cubic Cl12 Cs4 Os1 Ru1 (space group Fm-3m) by ML-hybrid DFT (HSE06) => predicted VBM–CBM gap 1.5 eV
V(110) on AlF3(10−10) (rhombohedral trifluoride structure) by ML-r²SCAN+rVV10 with HSE06 band edges => Schottky barrier Φ_n 3.5 eV
triclinic Hf14 O43 Sr21 (space group P-1) by ML-r²SCAN+U => predicted VBM–CBM gap 0.4 eV
cubic Nb3Ge (110) on a cubic Li3NbO4 (110) substrate by ML-r²SCAN+rVV10 (remark: this method failed a lab check) => work per unit area to separate the interface into two free surfaces 1.8 J m⁻²
glassy Si38Te31Se31 (at.%) by ML-r²SCAN+rVV10 (remark: a learned potential made the glass) => mass per unit volume 3.7 g cm⁻³
trigonal Ba2 Fe1 Rh2(10-16) surface (space group P-3m1) by ML-DFT (r2SCAN) => surface energy per unit area 0.5 J m⁻²
tetragonal F3 Ge1 Li2 Rb1 S2(001) surface (space group P-4) by ML-DFT (r2SCAN) => surface energy per unit area 0.3 J m⁻²
a-SiO2/a-HfO2 (oxide layer: 75% Li + 25% Ce) by ML-DFT (r2SCAN) (remark: a learned potential made the glass; this method failed a lab check; the HfO2 is largely crystalline) => ΔVt -0.84 V
trigonal N2 S1 Y3(0001) surface (space group P3m1) by ML-DFT (r2SCAN) => vacuum work function 4.5 eV
single-layer phosphorene/Ga (010) interface by ML-r²SCAN+rVV10 => work of adhesion W_adh for rigid separation 1.1 J m⁻²
orthorhombic Ga1 O1 Rb1 Te1 (space group Cmc2_1) by ML-r²SCAN+rVV10 => predicted VBM–CBM gap 2.3 eV
Sc2SiPd3 (space group C2221), (301) surface by an ML model of the study of adsorption in HSE06 (starting from r²SCAN's structures) => H adsorption energy (HSE06) -0.7 eV
R-3m RbPrSe2(10-11) on I4/mmm WSi2(110) by ML-r²SCAN+rVV10 (remark: this method failed a lab check) => work per unit area to separate the interface into two free surfaces 0.8 J m⁻²
orthorhombic Al1 B4 La2 Zr1(110) surface (space group Pmmm) by ML-DFT (r2SCAN) => surface energy per unit area 1.3 J m⁻²
orthorhombic Al6 Ga3 La1 Pd24 Sc5 (space group Imm2) by ML-DFT (r2SCAN) => plasma frequency ω_p 3.1 eV
glassy Si0.72La0.16Y0.07Al0.05O1.28N0.38 by ML-DFT (r2SCAN) (remark: a learned potential made the glass) => ΔE_form -2.6 eV atom⁻¹